Machine-learning estimates, not calculations

ML-r²SCAN gives vacancy-mediated Cl diffusion on the O sublattice in hexagonal La2O3 (3+ charge state) a migration barrier of 1.36 eV.

ML-estimated HSE gives the Lu–Zn complex (LuGe–ZnGe) in rutile GeO2 a binding energy for EF = Ev + Eg/2 (positive = bound) of -0.61 eV.

ML-HSE gives the Mn–Zn complex (MnAl–ZnAl) in wurtzite AlN [P63mc, no. 186] (remark: shallow levels aren't counted) a (2−/−) charge transition level below the CBM of 2.59 eV.

ML-HSE predicts that the Re–Cr complex (Re_Hf–Cr_i) in monoclinic HfO2 [P21/c, no. 14] (remark: shallow levels aren't counted) has a (3−/2−) charge transition level above the VBM of 5.34 eV.